Estimates from a network trained on simulations for known or invented materials

ML-r2SCAN+rVV10 with HSE06 band edges predicts that 1L molybdenum disulfide supported on tantalum(100) (remark: this method failed a lab check) has a barrier height ΦBn of 0.9 eV.

ML-r2SCAN with HSE06 band edges predicts that Cl_O in CaSr4O5 [I4/m, tetragonal] (at the chemical potential limit most favorable to the defect) (remark: further charges may be stable) has an E_form (EF at midgap) of -0.2 eV.

ML-r2SCAN and r2SCAN+rVV10 gives Bi2CuRb2S2Cl5 [Fd-3m, cubic] an optical permittivity ε_opt of 5.1.

ML-r2SCAN predicts that the (112) facet of Ti6NbTa [P4/mmm, tetragonal] has a surface formation energy of 2.1 J/m^2.

ML-r2SCAN with HSE06 band edges predicts that Cl_O in Al2Si2O7 [C2/c, monoclinic] (at the chemical potential limit most favorable to the defect) (remark: further charges may be stable) has an E_form (EF at midgap) of 1.5 eV.

ML-r2SCAN gives TaY4P5 [I4/mmm, tetragonal] a predicted band-gap energy of 0.0 eV.

ML-r2SCAN gives NiLa3GeS7 [P1, triclinic] (at a temperature of 300 K) a phonon thermal conductivity of the isotopically pure crystal of 1.4 W/m·K.

ML-r2SCAN+rVV10 gives Sr4CaTe5 [I4/mmm] an average electron effective mass of 0.4 m₀.

ML-r2SCAN with HSE06 band edges gives Si on N's site in AlN [Fm-3m] (in the growth that favours it most) (remark: further charges may be stable) an E_form (EF at midgap) of 7.9 eV.

ML-r2SCAN+rVV10 with HSE06 band edges gives Bi on Y's site in Y2BiTlS5 [Cmc21] (remark: further charges may be stable) an E(0/+1) - E_VBM of 0.2 eV.

ML-r2SCAN gives a neutral P vacancy in Mg2VO3(PO4) [Cm] (P-rich) an energy of formation of 12.6 eV.

an ML model of a dielectric-dependent hybrid + SOC predicts that AgTaO3/AgNbO3 on La0.5Y0.5ScO3(001) (remark: this method failed a lab check) has a CBM of AgNbO3 relative to AgTaO3 of -0.8 eV.

ML-r2SCAN+rVV10 predicts that amorphous Zr0.68Si0.22Ga0.1O1.95 (remark: a learned potential made the glass) has a Young's modulus of 118 GPa.

ML-r2SCAN+rVV10 gives the (102) facet of Nb3Sc5O15 [Pnc2, orthorhombic] (from the bulk band edges) an E_vac − E_VBM of 7.1 eV.

ML-r2SCAN predicts that the (103) facet of Al4ZnOs3 [P4/mmm, tetragonal] has a work function φ of 4.7 eV.

ML-r2SCAN+rVV10 with HSE06 band edges gives 1L zirconium diselenide supported on yttrium(10-10) (remark: this method failed a lab check) a barrier height ΦBn of 0.3 eV.